| Formula | Space group | Case | Functional | Heat of solution ΔH_sol from the pure element [eV] |
|---|---|---|---|---|
| Ni | Fm-3m | dilute Si solute | ML-DFT-r2SCAN | -1.53 |